Estimates, from a fitted model

# ML-estimated highest optical mode frequency [cm-1]; ML-estimated thermal conductivity [W/mK]
Mg₃Pt₂Se₅: 271 2.2
NaCr(SeO₃)₂: 871 2.3
P0.25Sb0.75: 261 5.7
NaLaMo2O8: 906 2.4
GdRuO₄: 716 3.6
Ni₁.₀₂Cr₁.₉₈Ge: 251 6.2
Zn₂Ta₃Ge₂N₉: 878 6.7
Ni₀.₂Mg₀.₈O: 541 17
NdNi2WNO7: 1119 2.1
FeCrF₆: 633 4.0
Rb₂CdBr₄ (Pnma, no. 62): 178 0.62
RbVS₂: 433 2.0
LiYb₃Br₁₀: 240 0.69
ScNbAg₉As₃O₁₆: 889 0.77
LaMnS₃: 357 1.2
La3Mg2Si2: 308 1.5
NaSmSi0.75Ge0.25O4: 939 2.0
Tb₄TiS₄O₄: 591 1.7
KFeP (P4/nmm): 391 7.0
Nd2Dy4Cd2O11: 623 1.9
K₂CrSe₄: 372 1.0
BaBiF₇ (P2₁/m, no. 11): 564 1.3
CaGeP: 372 14
ZrEu5: 123 1.9
CsAl₂CrF₁₀: 725 1.7
Zr₁.₉₇Hf₀.₀₃Se₀.₉₅S₃.₀₅: 332 5.6
FeBi₂S₄: 324 1.1
Sb₂TePtO₇: 789 3.1
La2Co4MnO9: 690 2.3
Ir3N4: 769 34
InSm2NiS6: 358 1.2
fluorine: 1108 2.3